# Values estimated by a neural network for known or invented materials

Within ML-r²SCAN+rVV10, a-Zn$_{0.71}$Ga$_{0.21}$Si$_{0.08}$O$_{1.19}$ (remark: a learned potential made the glass) is found to have a formation energy per atom of -1.8 eV atom⁻¹.

the PbTiO$_3$–Ba$_{0.5}$Pb$_{0.5}$SnO$_3$ heterointerface, coherently strained to (001)-oriented BiScO$_3$ was studied in an ML model of a dielectric-dependent hybrid with spin–orbit coupling (remark: this method failed a lab check), where its valence-band edge of the first layer above that of the second layer equals 1.1 eV.

Mg₂LaRuO₆ (Pc) was studied in ML-r²SCAN and HSE06, where its static relative permittivity equals 21.

Within ML-r²SCAN+U and HSE06, KCuO2 (Pmmm) is found to have a high-frequency dielectric constant ε$_∞$ of 3.7.